Output of a DFT surrogate for materials that may not exist:

We ran ML-r²SCAN+rVV10 on Tl10Mg3Br16 (I4/m) and found that its shear modulus μ is 8.4 GPa. We ran ML-r²SCAN on Hf6ZnAl (Fm-3m) and found that its shear modulus μ is 61 GPa. We ran ML-r²SCAN+rVV10 on Na2RbK3O3 (#14) and found that its shear modulus μ is 16.1 GPa. When BeMnCuZr3Si2 (#12) is calculated with ML-r²SCAN, the shear modulus μ is 94 GPa. We ran ML-r²SCAN+U on Co2Cr5Ti3Ta3O26 (#75) and found that its shear modulus μ is 108 GPa. When Al5Sb3Te3 (#25) is calculated with ML-r²SCAN+rVV10, the shear modulus μ is 23.3 GPa. When In2AuCu3 (#227) is calculated with ML-r²SCAN, the shear modulus μ is 42.1 GPa. When Zn5Pr (#191) is calculated with ML-r²SCAN, the shear modulus μ is 47.0 GPa.